Neural-network predictions for possibly hypothetical materials

Crystal	Functional	Remark	Result
a-Ga2O3 on an AlGaAs2 substrate	ML-r2SCAN with hybrid band edges	a learned potential made the glass; this method failed a lab check	conduction-edge offset (Ga2O3 relative to AlGaAs2) -0.85 eV
a-Pr0.8Be0.2O0.85N0.37 on a 4H-SiC substrate	ML-r2SCAN with hybrid band edges	a learned potential made the glass; this method failed a lab check; 4f levels left out	conduction-edge offset (Pr0.8Be0.2O0.85N0.37 relative to 4H-SiC) -0.38 eV
a-Zr0.6Pr0.4O1.8 on a GaN substrate	ML-r2SCAN with hybrid band edges	a learned potential made the glass; this method failed a lab check; 4f levels left out	conduction-edge offset (Zr0.6Pr0.4O1.8 relative to GaN) 1.53 eV
a-Be0.6Tb0.4O1.2 on a 4H-SiC substrate	ML-r2SCAN with hybrid band edges	a learned potential made the glass; this method failed a lab check; 4f levels left out	conduction-edge offset (Be0.6Tb0.4O1.2 relative to 4H-SiC) 0.94 eV
a-Si0.7Sc0.3O1.13N0.48 on a 4H-SiC substrate	ML-r2SCAN with hybrid band edges	a learned potential made the glass; this method failed a lab check	conduction-edge offset (Si0.7Sc0.3O1.13N0.48 relative to 4H-SiC) 1.83 eV
a-B0.8Ca0.2O1.02N0.25 on a Si3Ge substrate	ML-r2SCAN with hybrid band edges	a learned potential made the glass; this method failed a lab check	conduction-edge offset (B0.8Ca0.2O1.02N0.25 relative to Si3Ge) 3.04 eV
a-Sc0.7Ga0.3O1.5 on a 4H-SiC substrate	ML-r2SCAN with hybrid band edges	a learned potential made the glass; this method failed a lab check	conduction-edge offset (Sc0.7Ga0.3O1.5 relative to 4H-SiC) 0.36 eV
amorphous SmNbO4 on GaN	ML-r2SCAN with hybrid band edges	a learned potential made the glass; this method failed a lab check; 4f levels left out	conduction-edge offset (SmNbO4 relative to GaN) 1.18 eV
amorphous Zr0.9Ge0.1O2 on 4H-SiC	ML-r2SCAN with hybrid band edges	a learned potential made the glass; this method failed a lab check	conduction-edge offset (Zr0.9Ge0.1O2 relative to 4H-SiC) 0.44 eV
amorphous Al0.9Sn0.1O1.55 on 4H-SiC	ML-r2SCAN with hybrid band edges	a learned potential made the glass; this method failed a lab check	conduction-edge offset (Al0.9Sn0.1O1.55 relative to 4H-SiC) 0.07 eV
a-AlGaO3 on a Si substrate	ML-r2SCAN with hybrid band edges	a learned potential made the glass; this method failed a lab check	conduction-edge offset (AlGaO3 relative to Si) 0.25 eV
a-TaO1.52N0.65 on a monolayer MoTe2 substrate	ML-r2SCAN with hybrid band edges	a learned potential made the glass; this method failed a lab check	conduction-edge offset (Ta1O1.52N0.65 relative to MoTe2) 0.18 eV
amorphous Y0.8Ta0.2O1.7 on Ga2AsP	ML-r2SCAN with hybrid band edges	a learned potential made the glass; this method failed a lab check	conduction-edge offset (Y0.8Ta0.2O1.7 relative to Ga2AsP) 1.43 eV
amorphous P0.9Nb0.1O2.5 on 4H-SiC	ML-r2SCAN with hybrid band edges	a learned potential made the glass; this method failed a lab check	conduction-edge offset (P0.9Nb0.1O2.5 relative to 4H-SiC) 3.32 eV
a-Mg0.6In0.4O1.2 on a Ge substrate	ML-r2SCAN with hybrid band edges	a learned potential made the glass; this method failed a lab check	conduction-edge offset (Mg0.6In0.4O1.2 relative to Ge) 0.37 eV
a-Si0.9Al0.1O1.95 on an InGaSb2 substrate	ML-r2SCAN with hybrid band edges	a learned potential made the glass; this method failed a lab check	conduction-edge offset (Si0.9Al0.1O1.95 relative to InGaSb2) 4.51 eV
a-Sc0.8Si0.2O1.6 on a 4H-SiC substrate	ML-r2SCAN with hybrid band edges	a learned potential made the glass; this method failed a lab check	conduction-edge offset (Sc0.8Si0.2O1.6 relative to 4H-SiC) 1.13 eV
a-Ti0.9Pa0.1O2.05 on a GaN substrate	ML-r2SCAN with hybrid band edges	a learned potential made the glass; this method failed a lab check	conduction-edge offset (Ti0.9Pa0.1O2.05 relative to GaN) 0.63 eV
a-Ge0.6Si0.4Se2 on a GaN substrate	ML-r2SCAN with hybrid band edges	a learned potential made the glass; this method failed a lab check	conduction-edge offset (Ge0.6Si0.4Se2 relative to GaN) 1.08 eV
a-Sc0.9Pr0.1O1.5 on a monolayer WSe2 substrate	ML-r2SCAN with hybrid band edges	a learned potential made the glass; this method failed a lab check; 4f levels left out	conduction-edge offset (Sc0.9Pr0.1O1.5 relative to WSe2) 2.24 eV
a-Ta0.7P0.3O2.5 on a GaN substrate	ML-r2SCAN with hybrid band edges	a learned potential made the glass; this method failed a lab check	conduction-edge offset (Ta0.7P0.3O2.5 relative to GaN) 1.65 eV
a-GaScO3 on a GaN substrate	ML-r2SCAN with hybrid band edges	a learned potential made the glass; this method failed a lab check	conduction-edge offset (GaScO3 relative to GaN) 1.18 eV
a-Pr0.7Zn0.3O1.35 on a GaSb substrate	ML-r2SCAN with hybrid band edges	a learned potential made the glass; this method failed a lab check; 4f levels left out	conduction-edge offset (Pr0.7Zn0.3O1.35 relative to GaSb) 1.68 eV
a-ZrO1.22N0.52 on a Si substrate	ML-r2SCAN with hybrid band edges, after melting in r2SCAN	this method failed a lab check	conduction-edge offset (Zr1O1.22N0.52 relative to Si) 0.61 eV
a-Hf0.9P0.1O2.05 on a monolayer WS2 substrate	ML-r2SCAN with hybrid band edges	a learned potential made the glass; this method failed a lab check	conduction-edge offset (Hf0.9P0.1O2.05 relative to WS2) 1.94 eV
amorphous Ta0.8Si0.2O1.46N0.63 on GaN	ML-r2SCAN with hybrid band edges	a learned potential made the glass; this method failed a lab check	conduction-edge offset (Ta0.8Si0.2O1.46N0.63 relative to GaN) 0.85 eV
a-Al0.7Si0.3O1.65 on a GaAs substrate	ML-r2SCAN with hybrid band edges	a learned potential made the glass; this method failed a lab check	conduction-edge offset (Al0.7Si0.3O1.65 relative to GaAs) 2.82 eV
a-LaO1.29N0.14 on a monolayer WSe2 substrate	ML-r2SCAN with hybrid band edges	a learned potential made the glass; this method failed a lab check	conduction-edge offset (La1O1.29N0.14 relative to WSe2) 2.63 eV
amorphous Ta0.6Al0.4O2.1 on Ge	ML-r2SCAN with hybrid band edges	a learned potential made the glass; this method failed a lab check	conduction-edge offset (Ta0.6Al0.4O2.1 relative to Ge) 2.06 eV
amorphous ZrO2 on monolayer WSe2	ML-r2SCAN with hybrid band edges	a learned potential made the glass; this method failed a lab check	conduction-edge offset (ZrO2 relative to WSe2) 1.04 eV
amorphous Ta2O5 on monolayer WS2	ML-r2SCAN with hybrid band edges	a learned potential made the glass; this method failed a lab check	conduction-edge offset (Ta2O5 relative to WS2) 0.65 eV
amorphous Al0.6Tm0.4O1.5 on 4H-SiC	ML-r2SCAN with hybrid band edges	a learned potential made the glass; this method failed a lab check; 4f levels left out	conduction-edge offset (Al0.6Tm0.4O1.5 relative to 4H-SiC) 0.77 eV